These calculated values have been blurred a little, so none is exact.

Approximate HSE06+SOC predicts the valence band offset (MgSe0.5625Te0.4375 relative to Hg0.625Mg0.375Se) for the junction between MgSe0.5625Te0.4375 and Hg0.625Mg0.375Se grown on GaSb(001) to be -0.34 eV.
We consider the junction between Si0.09375Ge0.90625 and Al0.6875Ga0.3125As0.9375Sb0.0625 grown on Ge(110), for which the approximate HSE06+SOC valence band offset (Si0.09375Ge0.90625 relative to Al0.6875Ga0.3125As0.9375Sb0.0625) is about 0.62 eV.
The entry for the junction between In0.4375Ga0.5625P and Ge grown on Ge(110) records the approximate HSE06+SOC valence band offset (In0.4375Ga0.5625P relative to Ge) as -1.00 eV.
Approximate dielectric-dependent hybrid+SOC valence band offset (LaGaO3 relative to KNbO3) for LaGaO3/KNbO3 on KNbO3(001): -0.3 eV.
